# Properties predicted by machine learning for known or invented materials (not calculations)

When zirconium disilicide (001) with a titanium nitride (001) overlayer is calculated with ML-r2SCAN+rVV10 (remark: this method failed a lab check), the work of separation (WoS) is 1.61 J m-2. We ran ML-DFT-r2SCAN on YCo2Sb2 (space group #65) and found that its bulk modulus B is 91 GPa. We ran ML-DFT-r2SCAN on AlGaCu6O6 (space group #129) and found that its estimated energy gap is 0.15 eV. We ran ML-r2SCAN with HSE06 band edges on Fe replacing Y (Fe_{Y}) in yttrium carbonate (space group #199) (remark: further charges may be stable) and found that its charge-state transition level (0/1-) referenced to the VBM is 3.51 eV. When Nb replacing Ti (Nb_{Ti}) in CaTiGeO5 (space group #15) is calculated with ML-r2SCAN with HSE06 band edges (remark: further charges may be stable), the charge-state transition level (1+/0) referenced to the VBM is 3.88 eV. We ran ML-DFT-r2SCAN on Sn (space group I41/amd) and found that its average linear thermal expansion coefficient at 300 K is 21.0 10⁻⁶/K. We ran ML-DFT-r2SCAN on Y4GaSnN (space group Pna21) (remark: without LO-TO splitting) and found that its ω_max(Γ) is 432 cm^-1. When the AlSnNbO6(211) surface (space group #82) is calculated with ML-DFT-r2SCAN, the surface energy γ is 1.26 J m-2.